Surrogate-model predictions

- ceria (CeO2) (space group Fm-3m), Cl on O's site next to a vacancy of O: ML-estimated HSE pairing energy (Cl_O (q = +1) + V_O (q = +2) → (Cl_O–V_O) (q = +3), energy cost of separating the pair) 0.3 eV
- sinoite (Si₂N₂O), pair made of a Si monovacancy and Ga at the Si position: surrogate HSE pairing energy (neutral defects, energy cost of separating the pair) 1.6 eV
- alpha-Al₂O₃, pair made of Zr at the Al position and Si at the O position: ML-estimated HSE pairing energy (Si_O (q = +2) + Zr_Al (q = +1) → (Si_O–Zr_Al) (q = +3), energy cost of separating the pair) -0.01 eV
- c-Si, pair made of a Ni interstitial defect and a Cu interstitial defect: ML-estimated HSE pairing energy (neutral defects, energy cost of separating the pair) 0.18 eV
- α-quartz SiO₂, pair made of Ga at the O position and B at the Si position: ML-HSE pairing energy (Fermi energy at the valence band edge, energy cost of separating the pair) 4.34 eV
- monoclinic InGaZnO₄ (space group P2/m), pair made of an In monovacancy and Fe at the In position, an ordered alloy: ML-HSE pairing energy (Fermi energy at the valence band edge, energy cost of separating the pair) 0.6 eV
- tetragonal SnO, pair made of Te at the O position and Sr at the Sn position: ML-estimated HSE pairing energy (Sr_Sn (q = 0) + Te_O (q = 0) → (Sr_Sn–Te_O) (q = 0), energy cost of separating the pair) 0.08 eV
- zinc-blende AlAs (space group F-43m), Ga on Al's site next to Re on Al's site: ML-HSE pairing energy (Ga_Al (q = 0) + Re_Al (q = +2) → (Ga_Al–Re_Al) (q = +2), energy cost of separating the pair) 0.01 eV
- zinc-blende GaAs (space group F-43m), Cu on Ga's site next to Sb on Ga's site: ML-estimated HSE pairing energy (neutral defects, energy cost of separating the pair) 3.14 eV
- cubic Y₂O₃ (space group Ia3̄), pair made of Hf at the Y position and B at the Y position: ML-HSE pairing energy (Fermi energy at the conduction band edge, energy cost of separating the pair) 0.45 eV
- CuAu-I ordered InGaAs2 (space group P-4m2), Si on In's site next to interstitial Ni, an ordered alloy: estimated HSE pairing energy (neutral defects, energy cost of separating the pair) 0.14 eV
- zinc-blende CdTe (space group F-43m), Ag on Cd's site next to Hf on Cd's site: surrogate HSE pairing energy (Ag_Cd (q = -1) + Hf_Cd (q = +2) → (Ag_Cd–Hf_Cd) (q = +1), energy cost of separating the pair) 0.57 eV